InGa6Sn (P4/mmm, No. 123); ML-r2SCAN; estimated Eg^SOC: 0.0 eV
K4Cu2Te2S (C2/c, No. 15); ML-HSE06; estimated Eg^SOC: 2.3 eV
Ag2SnTe2 (C2/c); ML-HSE06; estimated Eg^SOC: 0.3 eV
CrSiS3 (R-3, No. 148); ML-HSE06; estimated Eg^SOC: 2.4 eV
Ca2Ir2Ga (Immm, No. 71); ML-r2SCAN; estimated Eg^SOC: 0.0 eV
ZrH4 (Fdd2, No. 43); ML-r2SCAN; estimated Eg^SOC: 1.0 eV
MnNbV2S6 (C2/m, No. 12); ML-HSE06; estimated Eg^SOC: 0.4 eV
Ce3Si2GeO12 (P-1, No. 2); ML-HSE06; estimated Eg^SOC: 3.2 eV
PbSnF4 (P4/nmm, No. 129); ML-r2SCAN+rVV10; estimated Eg^SOC: 3.4 eV
Ca4Ta5Zn6In5O30 (P-1, No. 2); ML-r2SCAN; estimated Eg^SOC: 3.2 eV
Ni5Al2Bi (C2, No. 5); ML-r2SCAN; estimated Eg^SOC: 0.0 eV
YbBiF6 (C2, No. 5); ML-r2SCAN+rVV10; estimated Eg^SOC: 0.7 eV
Pb3WN4 (I-43m); ML-HSE06; estimated Eg^SOC: 1.7 eV
InGaAl2Se6 (P21, No. 4); ML-HSE06; estimated Eg^SOC: 2.6 eV
Na4Li6Y3Mg8ScMn2 (P-3m1, No. 164); ML-r2SCAN; estimated Eg^SOC: 0.0 eV
HfNiAl3 (Pnma); ML-r2SCAN; estimated Eg^SOC: 0.0 eV